Neural-network predictions for possibly hypothetical materials (not first-principles results)

Calculations on MoPtMgO$_{6}$ (P312) with ML-r²SCAN+rVV10 shifted to the HSE06 gap yield a n(0) of 2.65.
Calculations on SnNpO$_{8}$Te$_{2}$ (C2/m) with ML-r²SCAN+rVV10 shifted to the HSE06 gap yield a n(0) of 2.05.
With ML-r²SCAN+rVV10 shifted to the HSE06 gap, we obtain for B$_{17}$H$_{14}$N$_{2}$O (P$\bar{1}$) a n(0) of 1.79.
Calculations on AuO(OH) (P-1) with ML-r²SCAN+rVV10 shifted to the HSE06 gap yield a n(0) of 2.26.
Calculations on SbGdCrF$_{6}$ (C2) with ML-r²SCAN+U shifted to the HSE06 gap yield a n(0) of 1.71.
Calculations on Sn$_{3}$Y$_{2}$As$_{2}$S$_{12}$ (P$\bar{1}$) with ML-r²SCAN+rVV10 shifted to the HSE06 gap yield a n(0) of 2.77.
With ML-r²SCAN shifted to the HSE06 gap, we obtain for NpLaLi$_{2}$O$_{2}$Te$_{2}$ (P4mm) a n(0) of 2.40.
With ML-r²SCAN shifted to the HSE06 gap, we obtain for PbSnF$_{8}$ (I4$_{1}$/a) a n(0) of 1.61.
With ML-r²SCAN+rVV10 shifted to the HSE06 gap, we obtain for C$_{12}$Cl$_{8}$MnI$_{6}$O$_{5}$ (P$\bar{1}$) a n(0) of 1.87.
With ML-r²SCAN+rVV10 shifted to the HSE06 gap, we obtain for YAu$_{2}$NaCl$_{8}$ (P$\bar{1}$) a n(0) of 2.09.
With ML-r²SCAN+rVV10 shifted to the HSE06 gap, we obtain for RbAsSeO (P$\bar{1}$) a n(0) of 2.07.
With ML-r²SCAN shifted to the HSE06 gap, we obtain for Ag$_{14}$Th$_{7}$Sb$_{9}$As$_{7}$O$_{32}$ (P1) a n(0) of 2.54.
Calculations on Ba2GeS4 (P21/m) with ML-r²SCAN+rVV10 shifted to the HSE06 gap yield a n(0) of 2.19.
With ML-r²SCAN+rVV10 shifted to the HSE06 gap, we obtain for C15H10KNO5 (P21) a n(0) of 1.84.
Calculations on BiClF$_{8}$ (Pcca) with ML-r²SCAN+rVV10 shifted to the HSE06 gap yield a n(0) of 1.68.
Calculations on W$_{3}$Sr$_{6}$O$_{14}$ (P3) with ML-r²SCAN+U shifted to the HSE06 gap yield a n(0) of 2.01.
Calculations on H$_{12}$Se$_{18}$S$_{3}$O (F$\bar{4}$3m) with ML-r²SCAN+rVV10 shifted to the HSE06 gap yield a n(0) of 2.50.
Calculations on PdK$_{2}$As$_{2}$ (Cmcm) with ML-r²SCAN shifted to the HSE06 gap yield a n(0) of 2.86.
Calculations on Ca2Nd2S3OF2 (P4/nmm) with ML-r²SCAN shifted to the HSE06 gap yield a n(0) of 2.23.
With ML-r²SCAN shifted to the HSE06 gap, we obtain for La$_{2}$BaO$_{4}$ (Cmc2$_{1}$) a n(0) of 1.97.
With ML-r²SCAN+rVV10 shifted to the HSE06 gap, we obtain for C$_{8}$H$_{8}$N$_{2}$Br$_{2}$ (C2/m) a n(0) of 1.76.
With ML-r²SCAN shifted to the HSE06 gap, we obtain for BiTiSbO6 (P312) a n(0) of 2.23.
With ML-r²SCAN+rVV10 shifted to the HSE06 gap, we obtain for C8H9SbO4S (P-1) a n(0) of 1.85.
Calculations on KSb(SO4)2 (P21/c) with ML-r²SCAN shifted to the HSE06 gap yield a n(0) of 1.71.
With ML-r²SCAN shifted to the HSE06 gap, we obtain for PbSnO$_{4}$ (P$\bar{4}$2m) a n(0) of 2.24.
Calculations on K8Nb3F23 (P4/m) with ML-r²SCAN shifted to the HSE06 gap yield a n(0) of 1.500.
With ML-r²SCAN shifted to the HSE06 gap, we obtain for OsMnRaS$_{3}$O$_{3}$ (P$\bar{4}$2m) a n(0) of 2.50.
Calculations on KSnNiCl5 (C2/c) with ML-r²SCAN+U+rVV10 shifted to the HSE06 gap yield a n(0) of 1.88.
Calculations on lithium gallium selenide (Cmcm) with ML-r²SCAN+rVV10 shifted to the HSE06 gap yield a n(0) of 2.34.
With ML-r²SCAN+U shifted to the HSE06 gap, we obtain for MnBeAg$_{2}$O$_{4}$ (P2/m) a n(0) of 2.58.
With ML-r²SCAN+rVV10 shifted to the HSE06 gap, we obtain for Rb$_{2}$GeCl$_{2}$F$_{4}$ (I4/mmm) a n(0) of 1.524.
Calculations on Bi8As16O35 (P1) with ML-r²SCAN+rVV10 shifted to the HSE06 gap yield a n(0) of 2.13.